Rough figures, taken from calculations and perturbed at random.

System: Ag with Al in solid solution (450 K); functional: approximate r2SCAN; free energy of segregation to grain boundaries: -0.10 eV.
Property: energy relative to the main interface site (in place of Ge, in the interior of Ge); system: Si0.5Ge0.5 on Ge(001) with a substitutional Tl impurity (Ge or Si site) at the interface (1.55×10¹⁴ per cm²) (remark: the alloy is an ordered stand-in); approximate HSE06 value: about 0.03 eV.
Using approximate HSE06, we find that the binding energy (positive if they attract) (Zr_Sc(-1) + H_i(-1) → Zr_Sc–H_i(-2)) for the (Zr_Sc–H_i) defect complex in cubic Sc2O3 is about 0.08 eV.
For the (Li_Ga–Sn_Ga) defect complex in β-Ga2O3 (#12), the approximate HSE06 binding energy (positive if they attract) (between neutral defects) is about 3.54 eV.
With the approximate HSE06+SOC functional, the electron barrier from the first layer into the second for the Si1−xGex (x = 0.53125)–Si1−xSnx (x = 0.125) heterointerface, strained to Si0.25Ge0.75 (001) works out to about -0.13 eV.
Estimated migration barrier (in all three dimensions) for Br migration by the interstitial mechanism in AlAs (F-43m, zinc-blende, charge +1) (approximate HSE06): 1.53 eV.
Note on the (Ga_Al–Ti_Al) defect complex in wurtzite AlN (#186): binding energy (positive if they attract) (between neutral defects) with approximate HSE06 is about -0.21 eV.
In the approximate r2SCAN description of Nb migration by the vacancy mechanism in ZrO2 (P21/c, monoclinic, on Zr's site, paired with a vacancy of Zr, charge -3), the upper bound on the migration barrier (in all three dimensions) is about 4.1 eV.
In this work, the migration barrier (along [0 0 1]) for Ta interstitial migration in β-Si3N4 (#176, charge state +2, unpaired electrons: 3) at the approximate r2SCAN level is 2.00 eV.
The short answer is that the approximate HSE06 transition level below conduction band (+2/+1) for the (P_In–S_P) defect complex in zinc-blende InP (#216) (remark: at or just beyond a band edge in HSE06) is 1.3 eV.
For the (C_N–V_N) defect complex in BN (#216) (remark: C_N–v_N can rearrange into a lower defect), the approximate PBE0 transition level above valence band (+2/+1) is about 1.88 eV.
For vacancy-assisted diffusion of substitutional N on Si sites in 3C-SiC (#216, charge state -1, unpaired electrons: 2), we find the approximate r2SCAN top of the highest hop in which the guest moves to be about 6.06 eV.
Using approximate r²SCAN+rVV10 with HSE06 band edges, we find that the conduction offset (film less substrate) for a film of cubic PbTiO3 (100) on NdOCl (001) (remark: 4f levels left out) is about 0.06 eV.
[approximate r2SCAN] The segregation energy (from the interior of Si) for Ge on (111) Si with Bi substitution for either Ge or Si at the interface (1.95×10¹⁴ per cm²) is 0.0 eV.
